{"compound": "RhNbO4", "space_group": "P2/c", "method": "ML-r²SCAN+U", "remark": "without LO-TO splitting", "ω_max(Γ) [1/cm]": 793}
{"compound": "orthorhombic Li₂PbMgO₄", "space_group": "Pmn2₁", "method": "ML-r2SCAN", "remark": "without LO-TO splitting", "ω_max(Γ) [1/cm]": 631}